Estimates, from a fitted model

For each compound: ML-estimated band gap E_g [eV]; ML-estimated volume per atom [Å³]; ML-estimated thermal conductivity [W/mK]; ML-estimated Debye temperature [K]
CuNaO3: 1.7 12.1 4.0 346
HgSrSiSe4: 2.6 27 0.56 188
Lu0.1La0.9TaO4: 4.3 13.5 2.0 395
Cd3SbSe4I: 1.9 28 0.52 159
Mo3.2W0.8H26Cl12O15: 2.2 12.9 2.0 260
CsErZnSe2.94S0.06: 2.5 29 0.9 181
SmHO2: 5.2 11.7 2.8 378
AgGaSnS4: 2.4 23 0.9 230